Surrogate-model predictions

| Formula | System | Functional | Association energy (neutral pair from neutral constituents, energy released on pairing) [eV] |
|---|---|---|---|
| aluminium arsenide (AlAs) | Re–H defect pair (Re_{Al}–Hᵢ) | estimated DFT-HSE06 | 1.49 |